These calculated values have been blurred a little, so none is exact.

What does approximate r2SCAN give for the interface segregation energy with respect to a bulk-like site in In0.5Al0.5As of Cu as an interstitial at the interface of In0.5Al0.5As on In0.5Ga0.5As(001) (1.44×10¹⁴ per cm²)? about 0.0 eV.
Estimated impurity energy at the interface relative to the Si interior for the Cl interstitial at the interface between Si0.75Ge0.25 and the Si(110) substrate (1.19×10¹⁴ cm⁻²) (remark: the alloy is an ordered stand-in) (approximate r2SCAN): about -0.1 eV.
When substitutional Te on the As site at the In0.5Al0.5As/In0.5Ga0.5As(001) interface (1.44×10¹⁴ cm⁻²) is treated with approximate HSE06, the interface segregation energy with respect to a bulk-like site in In0.5Al0.5As is about -0.20 eV.
Question: For the Li interstitial at the interface between Ge and the Si(001) substrate (1.69×10¹⁴ cm⁻²), what is the impurity energy at the interface relative to the Ge interior in approximate r2SCAN? Answer: -0.10 eV.
The approximate r2SCAN result for the interface segregation energy with respect to a bulk-like site in GaAs of Al- or Ga-site Si at the AlAs-on-GaAs(001) interface (1.56×10¹⁴ cm⁻²) is -0.04 eV.
The approximate r2SCAN functional places the interface segregation energy with respect to a bulk-like site in Si0.25Ge0.75 for C in place of Ge or Si at the interface of Ge on Si0.25Ge0.75(001) (0.79×10¹⁴ per cm²) (remark: the alloy is an ordered stand-in) at about -0.05 eV.
Method: approximate HSE06; property: interface segregation energy with respect to a bulk-like site in GaAs; structure: the hydrogen interstitial at the interface between Al0.5Ga0.5As and the GaAs(001) substrate (1.56×10¹⁴ cm⁻²); value: about -0.04 eV.
Modelling the fluorine interstitial at the interface between Al0.25Ga0.75As and the GaAs(001) substrate (1.56×10¹⁴ cm⁻²) with approximate r2SCAN, one finds that the interface segregation energy with respect to a bulk-like site in Al0.25Ga0.75As is -0.07 eV.
The approximate HSE06 result for the interface segregation energy with respect to a bulk-like site in Si0.5Ge0.5 of indium substituted for germanium or silicon at the interface of Si0.5Ge0.5 grown on Si(111) (1.95×10¹⁴ cm⁻²) (remark: the alloy is an ordered stand-in) is about 0.02 eV.
In this work, the impurity energy at the interface relative to the Si interior for an interfacial Sb_Ge or Sb_Si defect in the Ge/Si(110) heterostructure (1.59×10¹⁴ cm⁻²) at the approximate HSE06 level is about 0.04 eV.
Approximate HSE06 | an interfacial Mg_Ge or Mg_Si defect in the Ge/Si(001) heterostructure (1.69×10¹⁴ cm⁻²) | impurity energy at the interface relative to the Ge interior | about 0.1 eV
As for Al- or In-site Be at the In0.5Al0.5As-on-InP(001) interface (0.72×10¹⁴ cm⁻²), the interface segregation energy with respect to a bulk-like site in In0.5Al0.5As with approximate r2SCAN comes out at about -0.04 eV.
Q: What is the approximate r2SCAN impurity energy at the interface relative to the Si interior for thallium substituted for germanium or silicon at the interface of Si0.5Ge0.5 grown on Si(111) (0.65×10¹⁴ cm⁻²) (remark: the alloy is an ordered stand-in)? A: -0.18 eV.
Applied to F as an interstitial at the interface of Si0.5Ge0.5 on Ge(001) (1.55×10¹⁴ per cm²) (remark: the alloy is an ordered stand-in), approximate HSE06 gives the impurity energy at the interface relative to the Ge interior as about -0.33 eV.
For a system consisting of Ga- or In-site Be at the In0.25Ga0.75N-on-GaN(0001) interface (2.85×10¹⁴ cm⁻²), the approximate HSE06 interface segregation energy with respect to a bulk-like site in In0.25Ga0.75N is 0.1 eV.
For Li as an interstitial at the interface of Ge on Si0.25Ge0.75(001) (0.79×10¹⁴ per cm²) (remark: the alloy is an ordered stand-in), we find the approximate r2SCAN impurity energy at the interface relative to the Ge interior to be -0.05 eV.
